Task: estimate the ML-r2SCAN+rVV10 result for amorphous Si49Mg39Ca12 oxynitride with 23% N (remark: a learned potential made the glass).
Answer: density 2.9 g/cm³

Q: What does ML-r2SCAN+rVV10 give for Hf<sub>0.6</sub>Si<sub>0.4</sub>O<sub>0.444</sub>N<sub>1.037</sub> glass (remark: a learned potential made the glass)?
A: The density is 7.6 g/cm³.

Task: estimate the ML-r2SCAN+rVV10 result for 76.3SiO<sub>2</sub>·20.6HfO<sub>2</sub>·3.1Ta<sub>2</sub>O<sub>5</sub> glass (remark: a learned potential made the glass).
Answer: density 3.7 g/cm³

Task: estimate the ML-r2SCAN+rVV10 result for amorphous Ta54Ga31Ba15 oxide (remark: a learned potential made the glass).
Answer: density 6.7 g/cm³

Q: What does ML-r2SCAN+rVV10 give for 71.8SiO<sub>2</sub>·14.1B<sub>2</sub>O<sub>3</sub>·14.1Y<sub>2</sub>O<sub>3</sub> glass (remark: a learned potential made the glass)?
A: The density is 2.9 g/cm³.

Q: What does ML-r2SCAN+rVV10 give for 74.2TeO<sub>2</sub>·19.5Ta<sub>2</sub>O<sub>5</sub>·6.3Bi<sub>2</sub>O<sub>3</sub> glass (remark: a learned potential made the glass)?
A: The density is 6.5 g/cm³.

Q: What does ML-r²SCAN give for W<sub>57</sub>Ti<sub>22</sub>Ni<sub>21</sub> glass (remark: a learned potential made the glass)?
A: The density is 14.1 g/cm³.

Q: What does ML-r2SCAN+rVV10 give for 48.3Al<sub>2</sub>O<sub>3</sub>·30.5SiO<sub>2</sub>·11B<sub>2</sub>O<sub>3</sub>·10.2Y<sub>2</sub>O<sub>3</sub> glass (remark: a learned potential made the glass)?
A: The density is 3.1 g/cm³.